Surrogate-model predictions

When one F atom in an interstitial position and Mg substituting for Si side by side in 4H-SiC is calculated with estimated HSE06 (remark: shallow levels aren't counted), the E(0/-1) − E_VBM is 1 eV. We ran ML-predicted HSE06 on one In atom in place of a host Ge atom with Mg substituting for Ge as its nearest neighbour in quartz-type GeO2 (remark: shallow levels aren't counted) and found that its 0/-1 ionization level above the VBM is 1.87 eV. We ran estimated HSE06 on the nearest-neighbour configuration of an interstitial Li atom and an interstitial C atom in monoclinic HfO2 (remark: shallow levels aren't counted) and found that its +1/-1 thermodynamic level (from VBM) is 3.25 eV. When a Fe interstitial beside Y on the In site in zinc-blende InP is calculated with surrogate HSE06 (remark: shallow levels aren't counted), the ε(+2/+1) above the valence band maximum is 0.23 eV. When a complex of a C atom at an interstitial site and interstitial Fe in HfZrO4 (Pc) (an ordered alloy) is calculated with ML-predicted HSE06 (remark: shallow levels aren't counted), the location of ε(-1/-2) above the valence band edge is 3.94 eV. When the nearest-neighbour pair of one La atom in place of a host Si atom and Sn on the Si sublattice in β-Si3N4 is calculated with ML-estimated HSE06 (remark: shallow levels aren't counted), the -1/-2 thermodynamic level (from VBM) is 5.4 eV. When Be on Y's site next to interstitial O in cubic Y2O3 (Ia-3) is calculated with surrogate HSE06 (remark: shallow levels aren't counted), the ε(+2/+1) − E_V is 0.73 eV. When interstitial Be next to interstitial H in alpha-quartz SiO2 is calculated with ML-estimated HSE06 (remark: shallow levels aren't counted), the position of the +1/-1 level above the VBM is 6.79 eV. When Li on Al's site next to Ti on Al's site in α-Al2O3 is calculated with estimated HSE06 (remark: shallow levels aren't counted), the position of the -2/-3 level above the VBM is 7.37 eV. When a nearest-neighbor pair of interstitial carbon and nickel in place of one carbon atom in diamond is calculated with ML-HSE06 (remark: shallow levels aren't counted), the +1/0 ionization level above the VBM is 1.29 eV. When a defect pair of the vanadium interstitial and the Cu interstitial in hexagonal BN is calculated with ML-HSE (remark: shallow levels aren't counted), the transition level above valence band (+2/+1) is 1.99 eV.